Within ML-DFT-r2SCAN, Zn<sub>3</sub>Ga<sub>6</sub>Fe<sub>4</sub>Pd<sub>2</sub>Ru<sub>4</sub> (#65) is found to have a shear elastic modulus of 71 GPa. Within ML-r2SCAN+U, RhNbO4 (P21) is found to have a shear elastic modulus of 88 GPa.